Surrogate-model predictions

According to ML-HSE06, a P atom occupying a C site next to interstitial Li in 3C-SiC [F-43m] has a binding energy associated with P_C(+1) + Li_i(+1) → P_C–Li_i(+2) of -0.33 eV.